Neural-network predictions for possibly hypothetical materials (not calculations)

Calculations on amorphous Bi56Al32Zn12 oxide with ML-r2SCAN+rVV10 (remark: a learned potential made the glass) yield a mass density ρm of 6.99 g/cm3.